Q: What does ML-HSE06 hybrid DFT give for tetragonal VU7Rb15I3Cl35 (I4/mmm, #139)?
A: The estimated bandgap is 1.6 eV.

Task: estimate the ML-r2SCAN meta-GGA result for hexagonal Sc2YB6 (P6/mmm, #191).
Answer: formation energy from the elements -0.8 eV atom⁻¹

Q: What does ML-r²SCAN+rVV10 give for monoclinic HgK2AsCl6 (C2/m, #12)?
A: The effective mass of holes is 1.0 m0.

Task: estimate the ML-r2SCAN meta-GGA result for the (112) surface of Zr5Hg2Sc (I4/mmm).
Answer: surface formation energy 1.6 J m-2